Estimates, from a fitted model

# ML-estimated modulus of compression [gigapascals]; ML-estimated linear coefficient of thermal expansion [10⁻⁶/K]
Tl1.6Cd0.4Mn2O7 is 197, 8.1
Te₀.₂₅Se₀.₇₅O₂ is 35.8, 21.4
RuPbS₃ is 76, 11.0
CoPSe₃ is 34.4, 12.9
FePb₂ is 64, 21.1
Sr₂MnCu₂Se₂O₂ is 68, 15.4
Re₃Si is 327, 7.0
Fe₁.₂Mn₁.₈N₁.₁ is 154, 14.1